{"formula": "C28H28I2Sn2", "sg": "P-1", "xc": "ML-r²SCAN+rVV10", "splitting between the lowest and second-lowest conduction bands [eV]": 0.15}
{"formula": "orthorhombic Rb2LiCaBr5", "sg": "Cmc21", "xc": "ML-r²SCAN+rVV10", "splitting between the lowest and second-lowest conduction bands [eV]": 0.22}